Calculated results with some random noise added

When a pair made of Al incorporated on the Hf sublattice and Ta incorporated on the Hf sublattice in polar orthorhombic hafnium dioxide (Pca21) is calculated with approximate hybrid DFT (HSE06) (remark: some electrons of Al_Hf–Ta_Hf(-4) may be the host's own; Al_Hf–Ta_Hf(-4) may not be converged; some electrons of Ta_Hf(-3) may be the host's own), the pairing energy (Al_Hf^1- + Ta_Hf^3- → (Al_Hf-Ta_Hf)^4-, positive = bound) is -0.1 eV.
When a pair made of Ga incorporated on the Si sublattice and Ge incorporated on the Si sublattice in α-quartz silicon dioxide is calculated with approximate hybrid DFT (HSE06), the pairing energy (neutral pair from neutral constituents, positive = bound) is 0.18 eV.
We ran approximate hybrid DFT (HSE06) on a pair made of As incorporated on the Si sublattice and Ga incorporated on the Si sublattice in 4H-carborundum and found that its pairing energy (As_Si^1+ + Ga_Si^1- → (As_Si-Ga_Si)^0, positive = bound) is 0.71 eV.
We ran approximate hybrid DFT (HSE06) on a pair made of S incorporated on the N sublattice and an Al-site vacancy in wurtzite aluminium nitride (P63mc) (remark: S_N–v_Al can rearrange into a lower defect; v_Al can rearrange into a lower defect) and found that its pairing energy (neutral pair from neutral constituents, positive = bound) is 5.9 eV.